Approximate values: calculated results with some random noise added.

[approximate r2SCAN+rVV10 with HSE06 band edges] The p-SBH for Pa-3 PdSb2(100) on I41/amd TbVO4(110) (remark: this method failed a lab check: a barrier's change between two metals on one substrate; 4f levels left out) is about 3.95 eV.
Within the approximate r2SCAN+rVV10 with HSE06 band edges approximation, the p-SBH for Fm-3m TiC(100) on C2/m ZnV2O6(201) (remark: this method failed a lab check: a barrier's change between two metals on one substrate) takes the value about 2.95 eV.
In approximate r2SCAN with HSE06 band edges, the p-SBH associated with crystalline HfTiN2 on amorphous Al2O3 (remark: a learned potential made the glass; doubtful) is 5.4 eV.
For face-centered cubic Ag (111) deposited on orthorhombic Ca3VN3 (010) (remark: this method failed a lab check: a barrier's change between two metals on one substrate), we find the approximate r2SCAN+rVV10 with HSE06 band edges p-SBH to be 0.7 eV.
Result for I4/mcm Fe2B(101) on R3m GeTe(11-20) (remark: this method failed a lab check: a barrier's change between two metals on one substrate), approximate r2SCAN+rVV10 with HSE06 band edges level, p-SBH: about -0.10 eV.
The approximate r2SCAN with HSE06 band edges result for the p-SBH of a Ta3Zr/a-SiO2 gate stack (remark: a learned potential made the glass; doubtful) is 5.47 eV.
The p-SBH for ScSi on top of AlGaAs2 (001) (remark: this method failed a lab check: a barrier's change between two contacts on one III–V crystal; this method failed a lab check: a barrier's change between two nitrides or other such compounds on Si or Ge), according to approximate r2SCAN with HSE06 band edges, is 1.17 eV.
